Predictions of a model fitted to DFT for materials that may not exist (not simulated directly).

- tetragonal Sr$_2$Y$_2$O$_5$ (strontium yttrium oxide) (P4/mmm): ML-HSE06 ion-clamped dielectric constant 3.5
- rhombohedral NaNdTe$_2$ (sodium neodymium telluride) (R$\bar{3}$m): ML-HSE06 ion-clamped dielectric constant 6.6